# Estimates from a network trained on simulations for real and hypothetical materials (not first-principles results)

When a TiZn2/AlGaN2(10-10) Schottky junction is calculated with ML-r2SCAN with HSE06 band edges (remark: this method failed a lab check), the n-type Schottky barrier is 1.40 eV. When an IrO2/ZnTe(001) Schottky junction is calculated with ML-r2SCAN with HSE06 band edges (remark: this method failed a lab check), the n-type Schottky barrier is 1.83 eV. When IrO2 on AlAs(110) is calculated with ML-r2SCAN with HSE06 band edges (remark: this method failed a lab check), the n-type Schottky barrier is 1.45 eV. When HfSn on AlGaSb2(001) is calculated with ML-r2SCAN with HSE06 band edges (remark: this method failed a lab check), the n-type Schottky barrier is 0.41 eV. When a Nb4N5/3C-SiC(110) Schottky junction is calculated with ML-r2SCAN with HSE06 band edges (remark: this method failed a lab check), the n-type Schottky barrier is 0.48 eV. When a La3In/AlN(0001) Schottky junction is calculated with ML-r2SCAN with HSE06 band edges (remark: this method failed a lab check), the n-type Schottky barrier is 2.36 eV. We ran ML-r2SCAN with HSE06 band edges on a Sc3RuC4/Si(111) Schottky junction, with segregated Ba (remark: this method failed a lab check) and found that its n-type Schottky barrier is 0.38 eV. When a ZrIr2/6H-SiC(000-1) Schottky junction is calculated with ML-r2SCAN with HSE06 band edges (remark: this method failed a lab check), the n-type Schottky barrier is 0.98 eV. We ran ML-r2SCAN with HSE06 band edges on YRh5 on N-terminated diamond(001) (remark: this method failed a lab check) and found that its n-type Schottky barrier is 3.33 eV. When an AuIn2/Cd2SeTe(110) Schottky junction is calculated with ML-r2SCAN with HSE06 band edges (remark: this method failed a lab check), the n-type Schottky barrier is 0.00 eV. When a TiRe/Ga2AsP(110) Schottky junction is calculated with ML-r2SCAN with HSE06 band edges (remark: this method failed a lab check), the n-type Schottky barrier is 0.92 eV. We ran ML-r2SCAN with HSE06 band edges on a HfOs/SiGe(110) Schottky junction (remark: this method failed a lab check) and found that its n-type Schottky barrier is 0.52 eV. When a ZrIr2/Si(001) Schottky junction, with segregated La is calculated with ML-r2SCAN with HSE06 band edges (remark: this method failed a lab check), the n-type Schottky barrier is 0.41 eV. When a TaRh3/ZnTe(110) Schottky junction is calculated with ML-r2SCAN with HSE06 band edges (remark: this method failed a lab check), the n-type Schottky barrier is 1.09 eV. When a PdAs2/AlN(0001) Schottky junction is calculated with ML-r2SCAN with HSE06 band edges (remark: this method failed a lab check), the n-type Schottky barrier is 2.19 eV. When a PdGa5/3C-SiC(110) Schottky junction is calculated with ML-r2SCAN with HSE06 band edges (remark: this method failed a lab check), the n-type Schottky barrier is 0.76 eV. We ran ML-r2SCAN with HSE06 band edges on an Au3Cu/GaAs(110) Schottky junction (remark: this method failed a lab check) and found that its n-type Schottky barrier is 0.81 eV. When a TaCr2/SiGe(001) Schottky junction is calculated with ML-r2SCAN with HSE06 band edges (remark: this method failed a lab check), the n-type Schottky barrier is 0.63 eV. When a TiTe/3C-SiC(110) Schottky junction is calculated with ML-r2SCAN with HSE06 band edges (remark: this method failed a lab check), the n-type Schottky barrier is 0.30 eV. We ran ML-r2SCAN with HSE06 band edges on a Zr5Ge3/diamond(111) Schottky junction (remark: this method failed a lab check) and found that its n-type Schottky barrier is 4.00 eV. We ran ML-r2SCAN with HSE06 band edges on an YS/BeTe(110) Schottky junction (remark: this method failed a lab check) and found that its n-type Schottky barrier is 1.77 eV. When a Sc5Si3/O-terminated diamond(110) Schottky junction is calculated with ML-r2SCAN with HSE06 band edges (remark: this method failed a lab check), the n-type Schottky barrier is 3.19 eV. When a HfZn2/InGaP2(110) Schottky junction is calculated with ML-r2SCAN with HSE06 band edges (remark: this method failed a lab check), the n-type Schottky barrier is 0.73 eV. When a CuAl/3C-SiC(110) Schottky junction is calculated with ML-r2SCAN with HSE06 band edges (remark: this method failed a lab check), the n-type Schottky barrier is 0.73 eV.